These calculated values have been blurred a little, so none is exact

crystal  case  functional  result
θ-Al2O3  Ga_Al-Mg_Al pair  approximate HSE06  energy gain upon Ga_Al(0) + Mg_Al(-1) → Ga_Al–Mg_Al(-1) -0.3 eV
rutile SnO2  Nb atom occupying a Sn site beside substitutional Al on the Sn sublattice  approximate HSE06  +1/0 ionization level above the VBM 0.42 eV